Estimates, from a fitted model

Columns: ML-estimated band gap [electron volts]; ML-estimated coefficient of thermal expansion [ppm/K]
Al₀.₁Sb₁.₉O₃ = 3.3, 13.5
RbLuTe2 = 2.5, 17.9
Fe₀.₉Ga₀.₁OF (Pmmn) = 2.8, 11.5
PrAl₃S₆ = 2.9, 11.7
Mg3CdSe3Al2S4 = 3.3, 9.1
LuAl0.2In2.8S6 = 1.8, 12.1
Zn6Cd5Se11 = 2.1, 6.2
Zn₀.₉₆Cu₀.₀₄O = 3.2, 5.1
Pm₂S₃ = 2.7, 12.3
Cd₂CsF₃ = 3.3, 23.5
Ta₃RbO₈ = 4.0, 6.1
In₀.₁Sc₀.₉SI = 2.2, 17.0
MgSe₂O₅ = 4.4, 16.9
In₀.₂Ga₀.₈AgSe₂ = 1.7, 6.7
Y₂Ge₂O₅Se₂ = 2.9, 6.8
Tl4SnSe3 = 0.35, 21.1